Values estimated by a neural network for real and hypothetical materials:

Mn17Ru12 [I-43m] / ML-r²SCAN / predicted electronic band gap: 0.00 eV